Estimates for ideal, clean interfaces

Formula & Method & Remark & Result \\
\hline
Fe(110)/CrB-structured VB(101) stack & ML-estimated r2SCAN+rVV10 & this method has passed no lab check, and failed one on pairs that react & work of separation (WoS) 4.9 J/m^2 \\
tetragonal CdGeAs$_{2}$(110) covered by hexagonal Pt$_{2}$Si$_{3}$(0001) & ML-estimated r2SCAN+rVV10 & this method failed a lab check: work of separation & work of interfacial separation 1.4 J/m^2 \\
Al(111)/Ti-terminated 211 MAX-structured Ti$_{2}$SnC(0001) stack & ML-estimated r2SCAN+rVV10 & this method has passed no lab check, and failed one on pairs that react & work of separation (WoS) 3.7 J/m^2 \\
orthorhombic IrSi(011) covered by B2 HoHg(111) & ML-estimated r2SCAN+rVV10 & - & work of interfacial separation 3.1 J/m^2 \\
ζ-Fe2N-type W$_{2}$C(101) covered by orthorhombic Cu$_{2}$GeTe$_{3}$(101) & ML-estimated r2SCAN+rVV10 & - & work of interfacial separation 3.1 J/m^2 \\
trigonal SrSb$_{2}$O$_{6}$(11$\bar{2}$0) covered by orthorhombic Cu$_{3}$Ge(100) & ML-estimated r2SCAN+rVV10 & this method failed a lab check: work of separation & work of interfacial separation 1.4 J/m^2 \\
P21/c Co2Al9(001) on Pnnm PtGe2(110) & ML-estimated r2SCAN+rVV10 & - & work of interfacial separation 2.3 J/m^2 \\
cubic BAs(110) covered by tetragonal MnPd(101) & ML-estimated r2SCAN+rVV10 & this method failed a lab check: work of separation & work of interfacial separation 2.1 J/m^2 \\
Pm-3m Ti3InN(100) on F-43m SiC(110) & ML-estimated r2SCAN+rVV10 & this method failed a lab check: work of separation & work of interfacial separation 3.9 J/m^2 \\
orthorhombic Ca$_{2}$SiO$_{4}$(110) covered by tetragonal HfH$_{2}$(112) & ML-estimated r2SCAN+rVV10 & this method failed a lab check: work of separation & work of interfacial separation 0.9 J/m^2 \\
Sr(001)/TiSi$_{2}$(001) (C54 type) stack & ML-estimated r2SCAN+rVV10 & this method has passed no lab check, and failed one on pairs that react & work of separation (WoS) 1.4 J/m^2 \\
orthorhombic Nb$_{3}$B$_{4}$(001) covered by tetragonal Nb$_{5}$Se$_{4}$(100) & ML-estimated r2SCAN+rVV10 & - & work of interfacial separation 1.8 J/m^2 \\